Rough figures, taken from calculations and perturbed at random

approximate HSE06 gives the In_Ga-V_N associate in α-GaN (remark: at or just beyond a band edge in HSE06) a (0/−) CTL above the VBM of 3.17 eV.
approximate HSE06 predicts that the N_O-V_Y associate in cubic O3Y2 has a (0/3−) CTL above the VBM of 3.04 eV.
approximate HSE06 gives the N_O-N_O associate in O4SiZr (I41/amd) a binding energy of the complex for neutral defects (energy released on pairing) of 1.46 eV.
approximate HSE06 predicts that the Ca_Zr-Ti_Zr associate in monoclinic O2Zr (P21/c) (remark: the host may rearrange around Ca_Zr–Ti_Zr(0); the host may rearrange around Ca_Zr(0)) has a binding energy of the complex for neutral defects (energy released on pairing) of 0.88 eV.